Values estimated by a neural network for possibly hypothetical materials:

Sr2YMg6 in C2/m | ML-optB86b-vdW | predicted VBM–CBM gap: 0.0 eV
CsSiC3 in P-3m1, no. 164 | ML-DFT-PBEsol | modulus of rigidity: 40 GPa
P2O5 (phosphorus pentoxide) in Pnma, no. 62, C incorporated on the O sublattice | ML-DFT-HSE06 (remark: further charges may be stable) | (0/-1) defect level above the top of the valence band: 4.5 eV
SrTiO3 (strontium titanate) in C2/c, no. 15, Li incorporated on the Sr sublattice | ML-DD-RSH-CAM (remark: further charges may be stable) | (0/-1) defect level above the top of the valence band: 2.2 eV
AgSnF5·H2O in Pc, no. 7 | ML-DFT-HSE06 | predicted VBM–CBM gap: 3.9 eV
CuNi2(PO4)2 in P-1, at 300 K | ML-DFT-r2SCAN | κ_L (isotopically pure): 10 W m-1 K-1
GdGaO3(100) (Pnma)/MgSb2O6(100) (P42/mnm) interface | ML-r2SCAN+rVV10 with HSE06 band edges (remark: 4f levels left out) | valence band offset ΔE_v (positive if lower in the substrate): 0.1 eV
amorphous Hf48Al34Ta18 oxide | ML-r2SCAN with HSE06's shift (remark: a learned potential made the glass; this method failed a lab check) | predicted E_Tauc: 5.0 eV
S-Ge-Sb-Se glass (18 at.% Ge, 17 at.% Sb and 16 at.% Se, balance S) | ML-r2SCAN+D3 (remark: a learned potential made the glass) | formation energy: -0.2 eV/atom
PbVAuO6 in C2, no. 5 | ML-DFT-r2SCAN | electron band mass: 1.3 m0
MgCdSe2 in Pnma | ML-DFT-HSE06 | high-frequency dielectric constant: 5.1
Nb2TlZnSClO9 in P21/c, no. 14, neutral O monovacancy, O-rich | ML-r2SCAN+U | E_f: 3.0 eV
single-layer antimonene supported on CoSi2(111) | ML-r2SCAN+rVV10 with HSE06 band edges (remark: this method failed a lab check) | Φ_Bn: 1.0 eV
Sr2ZnBiP in P21/m, no. 11, Sr monovacancy, at the chemical potential limit most favorable to the defect | ML-r2SCAN+rVV10 with HSE06 band edges (remark: further charges may be stable) | midgap formation energy: 2.2 eV
Mg(NO3)2 (magnesium nitrate) in P-3m1, no. 164 | ML-DFT-r2SCAN | static dielectric constant κ: 5.0
(111) Zr3SnP8Ru5 surface in Pm, no. 6 | an ML model of the study of adsorption in HSE06+D4 (starting from r2SCAN's structures) | energy of adsorption of fluorine from D4-corrected HSE06: -1.6 eV
MgSc7Zn4Rh in I4/mmm, no. 139 | ML-DFT-PBEsol | bulk modulus B: 79 GPa
TaC2O6 in P-42m | ML-DFT-HSE06 | predicted VBM–CBM gap: 4.1 eV
RuCo3 in I4/mmm, no. 139 | ML-DFT-r2SCAN | E_form: 0.2 eV/atom
(130) Hf2ScSnN surface in Cmcm, no. 63 | ML-DFT-r2SCAN | H2O adsorption energy (r2SCAN): -1.2 eV
Zr6ScTi2Sb12Se3 in Pmma, no. 51, neutral Sb monovacancy, Sb-rich | ML-DFT-r2SCAN | E_f: 0.8 eV
In0.5Ga0.5As0.8125P0.1875–AlAs heterointerface (substrate: InP(001)) | ML-HSE06+SOC (remark: this method failed a lab check) | conduction band offset ΔE_c (positive if lower in the first layer): 0.5 eV
Ni3Sn2Pd4 in Fddd, no. 70 | ML-DFT-r2SCAN | room-temperature resistivity: 15 μΩ-cm
V3Mo2Al in P4/mmm, V and Mo on each other's sites, charge: 0 | ML-DFT-r2SCAN | formation energy of a close antisite pair: 0.0 eV
P3221 SiO2(10-10) on C2/m SrBi2O4(100) | ML-r2SCAN+rVV10 with HSE06 band edges | valence band offset ΔE_v (positive if lower in the substrate): -2.0 eV
Pd2Ge on ZnS(001) | ML-r2SCAN with HSE06 band edges (remark: this method failed a lab check) | Φ_Bn: 1.7 eV
Y5Al3O12 in P63/mmc, no. 194 | ML-DFT-HSE06 | predicted VBM–CBM gap: 5.1 eV
La3Ti3Bi in R-3m, no. 166 | ML-r2SCAN+rVV10 | modulus of rigidity: 25 GPa
Zn2ZrTiN4 in Pc, no. 7 | ML-G0W0 with spin-orbit coupling | predicted VBM–CBM gap: 3.2 eV
MgMo2O7 (magnesium dimolybdate) in C2, no. 5 | ML-r2SCAN+U and HSE06 | high-frequency dielectric constant: 3.2
Pr6Nb7S21 in Pma2, (010) surface | ML-DFT-r2SCAN | surface energy σ: 0.7 J/m2
Li6PS5I in Pmm2, (001) surface | ML-BEEF-vdW, on RPBE's structures | O adsorption energy (BEEF-vdW): 1.3 eV